Estimates for ideal, clean interfaces

compound & functional & remark & interfacial work of separation [J m-2] \\
\hline
tetragonal Mo$_{3}$B$_{2}$(110)/hexagonal ScB$_{2}$(0001) junction & surrogate r2SCAN+rVV10 & - & 6.35 \\
cubic SnF$_{3}$(100)/orthorhombic RuAs$_{2}$(101) junction & surrogate r2SCAN+rVV10 & - & 0.65 \\
Pnma Ru4Si3(001) on Cmcm MgTi2O5(110) & surrogate r2SCAN+rVV10 & this method failed a lab check: work of separation & 1.25 \\
rhombohedral B$_{13}$C$_{2}$(0001)/fcc Pt(100) junction & surrogate r2SCAN+rVV10 & - & 5.01 \\
rhombohedral NaErS$_{2}$(10-14)/rhombohedral La$_{2}$GeI$_{2}$(0001) junction & surrogate r2SCAN+rVV10 & - & 0.23 \\
hexagonal PbI$_{2}$(0001)/rhombohedral La$_{2}$GeI$_{2}$(0001) junction & surrogate r2SCAN+rVV10 & - & 0.19 \\
orthorhombic NiGe(011)/hexagonal Zr$_{3}$Al$_{3}$C$_{5}$(0001) junction & surrogate r2SCAN+rVV10 & - & 2.19 \\
I4/mmm In(110) on I-42d CdSnAs2(110) & surrogate r2SCAN+rVV10 & this method failed a lab check: work of separation & 0.95 \\